# Machine-learning estimates for possibly hypothetical materials (not calculations)

Formula & Symmetry & Functional & Remark & Result \\
\hline
SiGe (Ge fraction 0.875)/SiGe (Ge fraction 0.84375) heterostructure, pseudomorphic on Si$_{0.625}$Ge$_{0.375}$(110) & - & ML-HSE06 + SOC & this method failed a lab check & hole barrier from the first layer into the second 0.04 eV \\
MnAl$_2$Cu$_6$Ru$_3$ & C2/m, monoclinic & ML-r2SCAN & - & energy of formation -0.14 eV per atom \\